Values estimated by a neural network for known or invented materials (not simulated directly)

compound & theory & remark & result \\
\hline
Zn0.625Cd0.375Se/In0.6875Al0.3125P on InP(001) & ML-HSE06 + spin-orbit coupling & this method failed a lab check & ΔE$_c$ (In$_{0.6875}$Al$_{0.3125}$P relative to Zn$_{0.625}$Cd$_{0.375}$Se) 0.4 eV \\
Al0.9375Ga0.0625Sb/InAs0.375P0.625 on InP(001) & ML-HSE06 + spin-orbit coupling & this method failed a lab check & ΔE$_c$ (InAs$_{0.375}$P$_{0.625}$ relative to Al$_{0.9375}$Ga$_{0.0625}$Sb) -0.7 eV \\
AlP/Al$_{0.5}$Ga$_{0.5}$P interface, (001) orientation, at the in-plane lattice constant of In$_{0.4375}$Ga$_{0.5625}$As & ML-HSE06 + spin-orbit coupling & this method failed a lab check & ΔE$_c$ (Al$_{0.5}$Ga$_{0.5}$P relative to AlP) 0.1 eV \\
Si/In0.125Al0.375Ga0.5As on InP(001) & ML-HSE06 + spin-orbit coupling & this method failed a lab check & ΔE$_c$ (In$_{0.125}$Al$_{0.375}$Ga$_{0.5}$As relative to Si) 0.7 eV \\
In$_{0.3125}$Ga$_{0.6875}$As$_{0.25}$Sb$_{0.75}$/Al$_{0.9375}$Ga$_{0.0625}$Sb interface, (001) orientation, at the in-plane lattice constant of In$_{0.75}$Al$_{0.25}$P & ML-HSE06 + spin-orbit coupling & this method failed a lab check & ΔE$_c$ (Al$_{0.9375}$Ga$_{0.0625}$Sb relative to In$_{0.3125}$Ga$_{0.6875}$As$_{0.25}$Sb$_{0.75}$) 0.1 eV \\
Si$_{0.125}$Ge$_{0.875}$/Zn$_{0.8125}$Mg$_{0.1875}$Se interface, (001) orientation, at the in-plane lattice constant of GaAs & ML-HSE06 + spin-orbit coupling & this method failed a lab check & ΔE$_c$ (Zn$_{0.8125}$Mg$_{0.1875}$Se relative to Si$_{0.125}$Ge$_{0.875}$) 0.0 eV \\
In$_{0.1875}$Al$_{0.0625}$Ga$_{0.75}$As/AlP interface, (001) orientation, at the in-plane lattice constant of GaAs & ML-HSE06 + spin-orbit coupling & this method failed a lab check & ΔE$_c$ (AlP relative to In$_{0.1875}$Al$_{0.0625}$Ga$_{0.75}$As) -0.2 eV \\
Zn$_{0.4375}$Cd$_{0.5625}$Se/Al$_{0.0625}$Ga$_{0.9375}$Sb interface, (001) orientation, at the in-plane lattice constant of InAs$_{0.625}$P$_{0.375}$ & ML-HSE06 + spin-orbit coupling & this method failed a lab check & ΔE$_c$ (Al$_{0.0625}$Ga$_{0.9375}$Sb relative to Zn$_{0.4375}$Cd$_{0.5625}$Se) 0.6 eV \\
Zn$_{0.8125}$Mg$_{0.1875}$S$_{0.0625}$Se$_{0.9375}$/AlAs interface, (001) orientation, at the in-plane lattice constant of GaAs & ML-HSE06 + spin-orbit coupling & this method failed a lab check & ΔE$_c$ (AlAs relative to Zn$_{0.8125}$Mg$_{0.1875}$S$_{0.0625}$Se$_{0.9375}$) 0.1 eV \\
In$_{0.375}$Ga$_{0.625}$As$_{0.8125}$Sb$_{0.1875}$/In$_{0.125}$Ga$_{0.875}$As interface, (001) orientation, at the in-plane lattice constant of GaAs$_{0.5}$P$_{0.5}$ & ML-HSE06 + spin-orbit coupling & this method failed a lab check & ΔE$_c$ (In$_{0.125}$Ga$_{0.875}$As relative to In$_{0.375}$Ga$_{0.625}$As$_{0.8125}$Sb$_{0.1875}$) 0.2 eV \\
Hg$_{0.1875}$Cd$_{0.8125}$S$_{0.75}$Te$_{0.25}$/GaAs$_{0.5}$Sb$_{0.5}$ interface, (001) orientation, at the in-plane lattice constant of GaSb & ML-HSE06 + spin-orbit coupling & this method failed a lab check & ΔE$_c$ (GaAs$_{0.5}$Sb$_{0.5}$ relative to Hg$_{0.1875}$Cd$_{0.8125}$S$_{0.75}$Te$_{0.25}$) 0.2 eV \\
In$_{0.75}$Al$_{0.25}$P/Al$_{0.9375}$Ga$_{0.0625}$As interface, (110) orientation, at the in-plane lattice constant of GaAs & ML-HSE06 + spin-orbit coupling & this method failed a lab check & ΔE$_c$ (Al$_{0.9375}$Ga$_{0.0625}$As relative to In$_{0.75}$Al$_{0.25}$P) 0.0 eV \\
GaP/AlAs0.3125P0.6875 on Al0.8125Ga0.1875P(001) & ML-HSE06 + spin-orbit coupling & this method failed a lab check & ΔE$_c$ (AlAs$_{0.3125}$P$_{0.6875}$ relative to GaP) -0.5 eV \\
In$_{0.25}$Ga$_{0.75}$As$_{0.6875}$Sb$_{0.3125}$/Al$_{0.25}$Ga$_{0.75}$Sb interface, (001) orientation, at the in-plane lattice constant of GaAs & ML-HSE06 + spin-orbit coupling & this method failed a lab check & ΔE$_c$ (Al$_{0.25}$Ga$_{0.75}$Sb relative to In$_{0.25}$Ga$_{0.75}$As$_{0.6875}$Sb$_{0.3125}$) 0.2 eV \\
In$_{0.5}$Ga$_{0.5}$As/In$_{0.875}$Ga$_{0.125}$As$_{0.3125}$P$_{0.6875}$ interface, (110) orientation, at the in-plane lattice constant of GaP & ML-HSE06 + spin-orbit coupling & this method failed a lab check & ΔE$_c$ (In$_{0.875}$Ga$_{0.125}$As$_{0.3125}$P$_{0.6875}$ relative to In$_{0.5}$Ga$_{0.5}$As) 0.0 eV \\
In$_{0.8125}$Ga$_{0.1875}$As/In$_{0.375}$Al$_{0.625}$As$_{0.5625}$Sb$_{0.4375}$ interface, (001) orientation, at the in-plane lattice constant of In$_{0.5625}$Al$_{0.4375}$As & ML-HSE06 + spin-orbit coupling & this method failed a lab check & ΔE$_c$ (In$_{0.375}$Al$_{0.625}$As$_{0.5625}$Sb$_{0.4375}$ relative to In$_{0.8125}$Ga$_{0.1875}$As) 1.0 eV \\
CdSe/Zn$_{0.4375}$Cd$_{0.5625}$Se$_{0.1875}$Te$_{0.8125}$ interface, (001) orientation, at the in-plane lattice constant of InP & ML-HSE06 + spin-orbit coupling & this method failed a lab check & ΔE$_c$ (Zn$_{0.4375}$Cd$_{0.5625}$Se$_{0.1875}$Te$_{0.8125}$ relative to CdSe) 0.9 eV \\
In$_{0.875}$Ga$_{0.125}$As/In$_{0.8125}$Al$_{0.1875}$P interface, (001) orientation, at the in-plane lattice constant of GaAs & ML-HSE06 + spin-orbit coupling & this method failed a lab check & ΔE$_c$ (In$_{0.8125}$Al$_{0.1875}$P relative to In$_{0.875}$Ga$_{0.125}$As) 0.7 eV \\
InAs/In0.375Al0.625P0.125Sb0.875 on GaAs(001) & ML-HSE06 + spin-orbit coupling & this method failed a lab check & ΔE$_c$ (In$_{0.375}$Al$_{0.625}$P$_{0.125}$Sb$_{0.875}$ relative to InAs) 0.6 eV \\
In0.3125Al0.6875N/ZnO on Al0.9375Ga0.0625N(0001) & ML-HSE06 + spin-orbit coupling & this method failed a lab check & ΔE$_c$ (ZnO relative to In$_{0.3125}$Al$_{0.6875}$N) -0.1 eV \\
In$_{0.875}$Al$_{0.125}$P/Al$_{0.3125}$Ga$_{0.6875}$As interface, (001) orientation, at the in-plane lattice constant of Al$_{0.0625}$Ga$_{0.9375}$As & ML-HSE06 + spin-orbit coupling & this method failed a lab check & ΔE$_c$ (Al$_{0.3125}$Ga$_{0.6875}$As relative to In$_{0.875}$Al$_{0.125}$P) 0.2 eV \\
In0.25Al0.6875Ga0.0625N/In0.125Al0.5625Ga0.3125N on GaN(10−10) & ML-HSE06 + spin-orbit coupling & this method failed a lab check & ΔE$_c$ (In$_{0.125}$Al$_{0.5625}$Ga$_{0.3125}$N relative to In$_{0.25}$Al$_{0.6875}$Ga$_{0.0625}$N) 0.2 eV \\
GaAs/In$_{0.5625}$Al$_{0.1875}$Ga$_{0.25}$As$_{0.8125}$Sb$_{0.1875}$ interface, (001) orientation, at the in-plane lattice constant of Al$_{0.5}$Ga$_{0.5}$As$_{0.25}$Sb$_{0.75}$ & ML-HSE06 + spin-orbit coupling & this method failed a lab check & ΔE$_c$ (In$_{0.5625}$Al$_{0.1875}$Ga$_{0.25}$As$_{0.8125}$Sb$_{0.1875}$ relative to GaAs) 0.1 eV \\
GaAs/Zn0.125Mg0.875S0.875Se0.125 on In0.125Ga0.875As(001) & ML-HSE06 + spin-orbit coupling & this method failed a lab check & ΔE$_c$ (Zn$_{0.125}$Mg$_{0.875}$S$_{0.875}$Se$_{0.125}$ relative to GaAs) 0.5 eV \\
In$_{0.5}$Ga$_{0.5}$As$_{0.3125}$P$_{0.6875}$/In$_{0.4375}$Al$_{0.1875}$Ga$_{0.375}$As interface, (001) orientation, at the in-plane lattice constant of GaSb & ML-HSE06 + spin-orbit coupling & this method failed a lab check & ΔE$_c$ (In$_{0.4375}$Al$_{0.1875}$Ga$_{0.375}$As relative to In$_{0.5}$Ga$_{0.5}$As$_{0.3125}$P$_{0.6875}$) -0.1 eV \\
Hg0.125Cd0.875Te/Hg0.375Cd0.625Te on In0.5Al0.5Sb(110) & ML-HSE06 + spin-orbit coupling & this method failed a lab check & ΔE$_c$ (Hg$_{0.375}$Cd$_{0.625}$Te relative to Hg$_{0.125}$Cd$_{0.875}$Te) -0.3 eV \\
Al$_{0.3125}$Ga$_{0.6875}$N/In$_{0.1875}$Al$_{0.3125}$Ga$_{0.5}$N interface, (0001) orientation, at the in-plane lattice constant of Al$_{0.25}$Ga$_{0.75}$N & ML-HSE06 + spin-orbit coupling & this method failed a lab check & ΔE$_c$ (In$_{0.1875}$Al$_{0.3125}$Ga$_{0.5}$N relative to Al$_{0.3125}$Ga$_{0.6875}$N) -0.5 eV \\
Si$_{0.25}$Ge$_{0.75}$/GaAs interface, (001) orientation, at the in-plane lattice constant of GaAs & ML-HSE06 + spin-orbit coupling & this method failed a lab check & ΔE$_c$ (GaAs relative to Si$_{0.25}$Ge$_{0.75}$) 0.0 eV \\
InAs/Zn$_{0.1875}$Cd$_{0.8125}$S interface, (001) orientation, at the in-plane lattice constant of InP & ML-HSE06 + spin-orbit coupling & this method failed a lab check & ΔE$_c$ (Zn$_{0.1875}$Cd$_{0.8125}$S relative to InAs) 0.4 eV \\
Al$_{0.875}$Ga$_{0.125}$As$_{0.0625}$Sb$_{0.9375}$/AlP$_{0.25}$Sb$_{0.75}$ interface, (001) orientation, at the in-plane lattice constant of GaSb & ML-HSE06 + spin-orbit coupling & this method failed a lab check & ΔE$_c$ (AlP$_{0.25}$Sb$_{0.75}$ relative to Al$_{0.875}$Ga$_{0.125}$As$_{0.0625}$Sb$_{0.9375}$) -0.3 eV \\
InAs/In$_{0.9375}$Ga$_{0.0625}$As$_{0.625}$P$_{0.375}$ interface, (001) orientation, at the in-plane lattice constant of InP & ML-HSE06 + spin-orbit coupling & this method failed a lab check & ΔE$_c$ (In$_{0.9375}$Ga$_{0.0625}$As$_{0.625}$P$_{0.375}$ relative to InAs) 0.2 eV \\
GaAs$_{0.4375}$Sb$_{0.5625}$/In$_{0.875}$Al$_{0.125}$P interface, (001) orientation, at the in-plane lattice constant of InP & ML-HSE06 + spin-orbit coupling & this method failed a lab check & ΔE$_c$ (In$_{0.875}$Al$_{0.125}$P relative to GaAs$_{0.4375}$Sb$_{0.5625}$) 0.0 eV \\